1. BSiOxNy glass (B:Si = 51:49, O:N = 54:46): ML-DFT-r2SCAN (remark: a learned potential made the glass) low-frequency dielectric constant 4.85
2. B₀.₇₅Li₀.₂Al₀.₀₅O₁.₃ glass: ML-DFT-r2SCAN (remark: a learned potential made the glass) low-frequency dielectric constant 4.71
3. Sn₀.₅₁Zn₀.₂₆In₀.₂₃O₁.₆₃ glass: ML-DFT-r2SCAN (remark: a learned potential made the glass) low-frequency dielectric constant 15.1
4. amorphous Al87Zn13 oxide: ML-DFT-r2SCAN (remark: a learned potential made the glass) low-frequency dielectric constant 8.9
5. amorphous Zn45Al31Sn17Ga7 oxide: ML-DFT-r2SCAN (remark: a learned potential made the glass) low-frequency dielectric constant 11.8
6. amorphous Ti42Ta36La22 oxide: ML-DFT-r2SCAN (remark: a learned potential made the glass) low-frequency dielectric constant 24.2
7. Ga₀.₀₄Sb₀.₁₈Te₀.₇₈ glass: ML-DFT-r2SCAN (remark: a learned potential made the glass) low-frequency dielectric constant 40.9
8. Si₀.₆₇Te₀.₃₃ glass: ML-DFT-r2SCAN (remark: a learned potential made the glass) low-frequency dielectric constant 13.4